* Pm-3m HfRu(100) on R3m GeTe(11-20): ML-r2SCAN+rVV10 with HSE06 band edges (remark: this method failed a lab check) barrier height ΦBn 0.6 eV